Estimated by a model fitted to DFT

Within ML-estimated r2SCAN+rVV10, the TmIn3(111)/NiTe2(0001) interface is found to have an ideal work of separation (W_sep) of 1.22 J/m^2.
Within ML-estimated r2SCAN+rVV10, the NbGe2(10-11)/TaO2(100) interface is found to have an ideal work of separation (W_sep) of 1.86 J/m^2.
the ZrOS(110)/ThO2(110) interface was studied in ML-estimated r2SCAN+rVV10, where its ideal work of separation (W_sep) equals 1.95 J/m^2.
Within ML-estimated r2SCAN+rVV10, the NbGa3(001)/PbTi3O7(001) interface (remark: this method failed a lab check: work of separation) is found to have an ideal work of separation (W_sep) of 1.51 J/m^2.